Machine-learning estimates, not calculations

- 4H-SiC, first-neighbour pair formed by Sn on the C sublattice and B substituting for Si: ML-HSE06 binding energy (Fermi level at the valence band's top) 2.64 eV
- monoclinic HfO2, substitutional Ti on the Hf site as a nearest neighbour of Li occupying one Hf site: ML-estimated HSE06 energy lowering upon pairing, Li_Hf(0) + Ti_Hf(0) → Li_Hf–Ti_Hf(0) 0.33 eV